Estimates for ideal, clean interfaces

Within ML-r²SCAN+rVV10, a Na(100)/InN(112̄0) stack (remark: this method failed a lab check: work of separation) is found to have a work per unit area to separate the interface into two free surfaces of 1.2 J/m2.
a Re(101̄0)/Pd(110) stack was studied in ML-r²SCAN+rVV10, where its work per unit area to separate the interface into two free surfaces equals 4.4 J/m2.